Task: estimate the ML-r2SCAN + spin-orbit coupling result for BaMgO7P2 (space group P-1).
Answer: SOC-induced conduction-band spin splitting 0.0 meV

Task: estimate the ML-r2SCAN + spin-orbit coupling result for C8H4At2O2 (space group C2/c).
Answer: SOC-induced conduction-band spin splitting 0.0 meV